SrIn2O4 (Ibam)
functional: ML-r²SCAN
average electron effective mass: 0.3 m0

Rb4NaSn8TeI2Cl17 (P1)
functional: ML-HSEsol
formation enthalpy: -1.3 eV/atom